Properties predicted by machine learning for real and hypothetical materials (not calculations).

compound	space group	theory	result
ZnVF6	P-1	ML-HSE06	optical permittivity ε_opt 2.52
LiCr(PO4)F	P-1	ML-HSE06	optical permittivity ε_opt 3.06
AgTe20PdAuO45	P-1, #2	ML-r²SCAN	ion-clamped dielectric constant (r²SCAN) 5.16
C10H16MgO14	P2/m	ML-r²SCAN	optical permittivity ε_opt 2.63
CaInBr3	Cmcm, #63	ML-r²SCAN and r²SCAN+rVV10	optical permittivity ε_opt 4.03
RbCa2Bi5O10	P21/m, #11	ML-r²SCAN	optical permittivity ε_opt 4.44
Ba2Mn5Cr2FeO13	R3, #146	ML-HSE06	optical permittivity ε_opt 5.07
ordered Rb2Ba1.5Sr1.5HfO6	P-1, #2	ML-HSE06	optical permittivity ε_opt 3.31